{"formula": "CaC2O4·3H2O", "sg": "P-1, triclinic", "xc": "ML-HSE", "estimated band gap [eV]": 5.51}
{"formula": "C17H14FIO2S", "sg": "P-1, triclinic", "xc": "ML-HSE", "estimated band gap [eV]": 3.95}
{"formula": "lithium manganese telluride Li2MnTe2", "sg": "R3m, rhombohedral", "xc": "ML-HSE", "estimated band gap [eV]": 2.74}
{"formula": "Ca6N3HCl2", "sg": "P1, triclinic", "xc": "ML-HSE", "estimated band gap [eV]": 3.33}
{"formula": "thallium calcium iodide Tl2Ca3I8", "sg": "P21/c, monoclinic", "xc": "ML-HSE", "estimated band gap [eV]": 4.38}
{"formula": "tin fluoride SnF3", "sg": "P21/m, monoclinic", "xc": "ML-HSE06+D3", "estimated band gap [eV]": 4.45}
{"formula": "zinc barium sulfide ZnBa3S4", "sg": "P-43m, cubic", "xc": "ML-DD-r²SCANH with spin-orbit coupling", "estimated band gap [eV]": 3.59}
{"formula": "Hg2MgTe2S", "sg": "Cmc21, orthorhombic", "xc": "ML-G0W0 with spin-orbit coupling", "estimated band gap [eV]": 1.15}
{"formula": "La10Nb5Tc4IrPb6", "sg": "Pnma, orthorhombic", "xc": "ML-HSE", "estimated band gap [eV]": 0.00}
{"formula": "strontium lanthanum yttrium telluride Sr3La3YTe8", "sg": "R-3m, rhombohedral", "xc": "ML-HSE", "estimated band gap [eV]": 0.00}
{"formula": "intermetallic La6Ag5In", "sg": "Cmmm, orthorhombic", "xc": "ML-HSE", "estimated band gap [eV]": 0.00}
{"formula": "intermetallic LaIn6Bi", "sg": "Cmmm, orthorhombic", "xc": "ML-HSE", "estimated band gap [eV]": 0.00}
{"formula": "intermetallic SrLaAu4", "sg": "Immm, orthorhombic", "xc": "ML-HSE", "estimated band gap [eV]": 0.00}
{"formula": "AgSiTeSe", "sg": "R-3m, rhombohedral", "xc": "ML-HSE", "estimated band gap [eV]": 0.95}
{"formula": "Tl5GeS2O8F9", "sg": "P1", "xc": "ML-HSE", "estimated band gap [eV]": 5.01}
{"formula": "RbCoCr2O8", "sg": "P-3m1", "xc": "ML-HSE", "estimated band gap [eV]": 3.20}